| crystal | symmetry | system | theory | remark | result |
|---|---|---|---|---|---|
| ZnV$_{2}$O$_{6}$ | C2/m | Zn–V exchange defect, charge: 0 | ML-r²SCAN | - | site-exchange energy for two neighboring atoms 2.31 eV |
| Ta$_{2}$Zr$_{3}$C$_{4}$ | C2/m | (31$\bar{2}$)-oriented surface | an ML model of the study of adsorption in HSE06+D4 (starting from r2SCAN's structures) | - | E$_{ads}$ of CO (HSE06+D4) -3.29 eV |
| Ge$_{2}$Bi$_{5}$ | Imma | (013)-oriented surface | ML-r2SCAN+rVV10 | - | surface energy 0.44 J/m^2 |
| Ra2SrMgO4 | P4/mmm | - | ML-r²SCAN | - | effective hole mass 1.48 mₑ |
| ScZr$_{2}$N$_{3}$ | Pnma | - | ML-r²SCAN | - | shear modulus of elasticity 176 GPa |
| amorphous Ta47Se40Al13 oxynitride with 38% N | - | - | an ML model of a learned potential | - | ρ 5.76 g/cm^3 |
| Be$_{2}$I$_{6}$Pd | C2/m | (11$\bar{2}$) face | ML-r²SCAN | - | IP 6.13 eV |
| Nb$_{3}$Au (100) (Pm$\bar{3}$n)/MgTe$_{2}$ (100) (Pa$\bar{3}$) interface | - | - | ML-r2SCAN+rVV10 with HSE06 band edges | this method failed a lab check | Schottky barrier to the conduction band 0.94 eV |
| Cu2Ga | P63/mmc | - | ML-r²SCAN | - | intrinsic resistivity at 300 K 7.3 μΩ·cm |
| SrCaSn (100) (Pnma) covered by GeTe (111) (Fm$\bar{3}$m) | - | - | ML-r2SCAN+rVV10 | this method failed a lab check | ideal work of separation 1.30 J/m^2 |
| Cu$_{4}$Hg$_{3}$F$_{15}$ | I4$_{1}$/amd | - | ML-HSE | - | predicted bandgap energy 0.00 eV |
| RbBaW2XeO6F9 | P21/c | - | ML-HSE | - | ΔH$_{f}$ -2.35 eV/atom |
| V (110)/α-MoB-structured MoB (112) | - | - | ML-r2SCAN+rVV10 | this method failed a lab check | ideal work of separation 5.30 J/m^2 |
| SrHf$_{0.75}$Ti$_{0.25}$O$_{3}$–K$_{0.5}$Ag$_{0.5}$Ta$_{0.25}$Nb$_{0.75}$O$_{3}$ heterointerface, strained to BaTiO$_{3}$ (001) | - | - | an ML model of a dielectric-dependent hybrid with spin–orbit coupling | this method failed a lab check | electron barrier from SrHf$_{0.75}$Ti$_{0.25}$O$_{3}$ into K$_{0.5}$Ag$_{0.5}$Ta$_{0.25}$Nb$_{0.75}$O$_{3}$ -1.51 eV |
| LaBi$_{5}$O$_{12}$ | R$\bar{3}$m | - | ML-r²SCAN | without LO-TO splitting | ω$_{max}$(Γ) 632 cm^-1 |
| Co2NiGeO6 | R3 | at 300 K | ML-r2SCAN+U | - | monoisotopic lattice thermal conductivity 29.8 W/(m K) |
| β-Al$_{0.75}$In$_{0.5}$Ga$_{0.75}$O$_{3}$–β-Al$_{0.75}$In$_{0.25}$GaO$_{3}$ heterointerface, strained to β-Ga$_{2}$O$_{3}$ (010) | - | - | an ML model of a dielectric-dependent hybrid with spin–orbit coupling | this method failed a lab check | electron barrier from β-Al$_{0.75}$In$_{0.5}$Ga$_{0.75}$O$_{3}$ into β-Al$_{0.75}$In$_{0.25}$GaO$_{3}$ 0.57 eV |
| Re (0001)/rhombohedral oxyfluoride-structured YOF (0001) | - | - | ML-r2SCAN+rVV10 with HSE06 band edges | - | Schottky barrier to the conduction band 2.97 eV |
| Sr$_{3}$Ca$_{3}$Zn$_{5}$TeSe$_{10}$ | P$\bar{1}$ | - | ML-r2SCAN+rVV10 | without LO-TO splitting | ω$_{max}$(Γ) 258 cm^-1 |
| K$_{2}$SnNb$_{3}$O$_{8}$F | Cm | - | ML-r²SCAN | - | predicted bandgap energy 0.00 eV |
| amorphous Ti$_{22.3}$Sn$_{8.9}$Zn$_{3.1}$O$_{65.6}$ | - | - | ML-r²SCAN | a learned potential made the glass | static relative permittivity 23.3 |
| Mo on 4H-SiC(0001) | - | - | ML-r²SCAN | - | specific interfacial energy 1.86 J/m^2 |
| C (110) (Fd$\bar{3}$m) covered by ScNbO$_{4}$ (110) (P2/c), coincidence cell 2 | - | - | ML-r2SCAN+rVV10 | this method failed a lab check | ideal work of separation 1.43 J/m^2 |
| amorphous calcium-zirconium-yttrium (80 at.% Ca, 12 at.% Zr and 8 at.% Y) | - | - | ML-r²SCAN | a learned potential made the glass | formation energy per atom (E$_{form}$) 0.13 eV/atom |
| NaErMo$_{2}$O$_{8}$ | Pbcn | - | ML-r²SCAN | - | shear modulus of elasticity 26.7 GPa |
| ZnNi$_{3}$S$_{4}$ | Pm$\bar{3}$n | - | ML-r2SCAN+rVV10 | - | shear modulus of elasticity 32.0 GPa |
| MnTiS$_{3}$ | R$\bar{3}$ | - | ML-HSE | - | ion-clamped dielectric constant 11.9 |
| CsSrYBr$_{6}$ | P$\bar{3}$1c | - | ML-r2SCAN+rVV10 | - | effective hole mass 7.0 mₑ |
| InGaBi$_{2}$ | I$\bar{4}$2d | - | ML-GGA-PBEsol | - | compression modulus 39.3 GPa |
| HfRh3 on H-terminated diamond(110) | - | - | ML-r2SCAN with HSE06 band edges | this method failed a lab check | Schottky barrier to the conduction band 4.76 eV |
| amorphous Si74Sc26 oxynitride with 29% N | - | - | ML-r²SCAN | a learned potential made the glass | formation energy per atom (ΔE$_{f}$) -2.49 eV/atom |
| Fe$_{3}$Ag$_{3}$GeAs$_{2}$ | P$\bar{4}$2$_{1}$m | - | ML-r²SCAN | - | predicted bandgap energy 0.00 eV |